Rough figures, taken from calculations and perturbed at random

1. wurtzite GaN, carbon replacing a nitrogen atom next to cadmium at a gallium site: approximate HSE06 (remark: C_N–Cd_Ga(+4) may not be converged; the host may rearrange around C_N(+3)) binding energy associated with C_N(+3) + Cd_Ga(+1) → C_N–Cd_Ga(+4) 3.97 eV
2. sinoite (Si2N2O), C_N-N_O complex: approximate HSE06 binding energy (positive if they attract) (Fermi level at mid-gap) -0.17 eV